Surrogate-model predictions

At the ML-predicted r2SCAN+rVV10 level, Cmcm ZrGe2(010) on P-6m2 ZrTe(11-20) shows a work of separation W$_{sep}$ of 2.2 J/m2. At the ML-predicted r2SCAN+rVV10 level, C2/m Ni$_{3}$Sn$_{4}$ (100)/P6$_{3}$mc ZnO (10-10) (remark: this method failed a lab check: work of separation) shows a work of separation W$_{sep}$ of 1.81 J/m2. According to ML-predicted r2SCAN+rVV10, Pm-3m HoRh (111)/P3$_{2}$21 SiO$_{2}$ (01-11) (remark: this method failed a lab check: work of separation) has a work of separation W$_{sep}$ of 2.55 J/m2. At the ML-predicted r2SCAN+rVV10 level, Fd-3m LaPt$_{2}$ (111)/P6$_{3}$/mmc Nb$_{2}$GaC (0001) shows a work of separation W$_{sep}$ of 3.62 J/m2. According to ML-predicted r2SCAN+rVV10, P4/nmm AgLaOS(102) on Fm-3m NaCl(100) has a work of separation W$_{sep}$ of 0.69 J/m2. At the ML-predicted r2SCAN+rVV10 level, R-3c Al2O3(0001) on Fm-3m ThO2(111) shows a work of separation W$_{sep}$ of 1.42 J/m2. At the ML-predicted r2SCAN+rVV10 level, Rh(111) on Ti-ended Ti2AlN(0001) (211 MAX structure) (remark: this method has passed no lab check, and failed one on pairs that react) shows a work of separation W$_{sep}$ of 6.34 J/m2. At the ML-predicted r2SCAN+rVV10 level, P6$_{3}$/mmc VP (10-10)/I4/mmm TiAl$_{3}$ (001) shows a work of separation W$_{sep}$ of 3.22 J/m2.